Estimates for ideal, clean interfaces

formula	functional	remark	work per unit area to separate the interface into two free surfaces [J/m2]
cubic ScAl₃(100)/orthorhombic SrCaGe(001) stack	ML-r2SCAN+rVV10	this method failed a lab check: work of separation	1.31
tetragonal HfH₂(101)/orthorhombic AlInN₂(010) [wurtzite (10-10)] stack	ML-r2SCAN+rVV10	this method failed a lab check: work of separation	2.73